Estimated by a model fitted to DFT

With surrogate HSE06, we obtain for Ti on the Hf sublattice adjacent to the Cd_Hf substitutional defect in HfO2 (space group Pca21) a binding energy, neutral complex from neutral partners of 0.39 eV.
Calculations on gallium in place of one silicon atom paired with tellurium in place of one oxygen atom in low quartz (SiO2) with ML-estimated HSE06 yield an energy released by the reaction Ga_Si(+1) + Te_O(+2) → Ga_Si–Te_O(+3) of 4.66 eV.
With ML-estimated HSE06, we obtain for the Cr_i-H_i complex in 3C-SiC a pair binding energy for a Fermi level at the valence band's top of -0.5 eV.
Calculations on titanium in place of one zirconium atom beside barium at a zirconium site in monoclinic ZrO2 with estimated HSE06 yield a charge-neutral pair binding energy of 1.01 eV.